According to ML-DFT (r2SCAN), ordered Cs0.8K1.2ZnH4 (space group #148) has an estimated band-gap energy of 3.97 eV.

According to ML-r2SCAN+rVV10, C28H28MnN6O12 (space group #2) has a ΔHf of -0.39 eV atom⁻¹.

At the ML model of a learned potential level, a-Mg0.67Y0.33O1.165 shows a density of 3.88 g/cc.

At the ML-hybrid DFT (HSE06) level, the (100) Li6ZnBr8 surface (space group #225) (from the bulk band edges) shows an ionisation energy of 7.24 eV.

At the ML model of the study of adsorption in HSE06+D4 (starting from r2SCAN's structures) level, the (10-11) surface of RhSb (space group P63/mmc) shows a H* adsorption energy ΔE_ads (hybrid DFT, HSE06+D4) of -0.18 eV.

At the ML-r2SCAN+U level, the (110) surface of MnSiO3 (space group C2/c) shows an ionisation energy of 6.17 eV.

According to ML-DFT (r2SCAN), NaNdGeO4 (space group #129) (remark: without LO-TO splitting) has a top zone-centre optical mode of 830 cm^-1.

At the ML-r2SCAN+rVV10 level, a-S16Sb7Si3Te74 (remark: a learned potential made the glass) shows a density of 5.25 g/cc.

According to ML-DFT (r2SCAN), Sr11In20CuPd3 (space group #12) has a plasma frequency of 2.57 eV.

At the ML-r2SCAN+U level, NaGaCr2O4 (space group #164) shows a ΔHf of -2.01 eV atom⁻¹.

At the ML-HSE06+SOC level, an InAs0.75P0.25/InAs heterostructure, coherently strained to (001)-oriented In0.5625Al0.4375As (remark: this method failed a lab check) shows a conduction band offset of InAs with respect to InAs0.75P0.25 of -0.12 eV.

At the ML-DFT (r2SCAN) level, Ba3Ga2WO9 (space group #164) shows a shear modulus of 83 GPa.

According to ML-r2SCAN+rVV10, the (01-15) Li8Yb3Tl3B18S24 surface (space group #166) has a surface formation energy of 0.52 J/m2.

At the ML-DFT (r2SCAN) level, U2Fe21B6 (space group #225) shows a plasma frequency of 2.52 eV.

According to ML-DFT (r2SCAN), NbNi12Si3 (space group P4/mmm) has a plasma frequency of 1.94 eV.

According to ML-DFT (r2SCAN), LaBiO3 (space group #11) has a mh of 1.94 m_e.

According to ML-DFT (r2SCAN), InAlAs2(110) covered by MgB2 has an interfacial energy per unit area (γ_int) of 0.89 J/m2.

At the ML-r2SCAN+U level, NaMgCrO4 (space group #11) shows a mh of 7.7 m_e.

At the ML-r2SCAN+rVV10, averaged at 300 K level, Sc2ZnFe3Se4S9 (space group P-421m) shows a ⟨mh*⟩ of 2.47 m_e.

According to ML-r2SCAN with HSE06's shift, a-Al0.65Sr0.19Ga0.16O1.405 (remark: a learned potential made the glass; this method failed a lab check) has an estimated Tauc optical gap of 4.80 eV.

According to ML-r2SCAN+rVV10 with HSE06 band edges, P6/mmm ZrB2(10-11) on a Pca21 ZrO2(110) substrate, lattice match 2 (remark: this method failed a lab check) has an n-type Schottky barrier of 1.49 eV.

According to ML-r2SCAN with HSE06 band edges, AlP(001) covered by TiRe (remark: this method failed a lab check) has an n-type Schottky barrier of 0.52 eV.

According to ML-DFT (r2SCAN), amorphous SiO2/HfO2 with an oxide layer of 75% Y and 25% Gd (remark: a learned potential made the glass; this method failed a lab check; the HfO2 is largely crystalline) has a change in threshold voltage of -0.410 V.

According to ML-DFT (r2SCAN), Sr15PtTi16O48 (space group I4mm) (at 300 K) has a lattice contribution to thermal conductivity in the isotopically pure limit of 2.67 W/mK.